Estimates, from a fitted model

For each compound: ML-estimated highest phonon frequency [cm^-1]; ML-estimated enthalpy of formation from the elements [eV/atom]; ML-estimated Debye temperature [K]; ML-estimated atomic volume [Å³]
YLiCl₄ 304, -2.45, 242, 23.9
Ca0.8La0.2B6 1250, -0.44, 866, 10.20
Ba0.3Cs0.7Fe2Se3 304, -0.84, 177, 27.2
Ce₄Ge₂S₃O₇ 636, -2.90, 361, 16.64
WS₁.₆₁Se₀.₃₉ 438, -0.86, 251, 18.26
EuLuO₃ 597, -3.71, 378, 13.89
AlRb₃Br₆ 327, -1.86, 131, 36.1
CuSiPd₃S₇ 577, -0.46, 264, 18.75